Neural-network predictions for possibly hypothetical materials (not simulated directly).

formula & symmetry & system & method & ionization energy [eV] \\
\hline
La$_2$FeAlSe$_6$(10$\bar{1}$4) & R$\bar{3}$ & from the bulk band edges & ML-r2SCAN+U & 5.72 \\
RbNaO(001) & Pnma & from the bulk band edges & ML-r²SCAN & 1.92 \\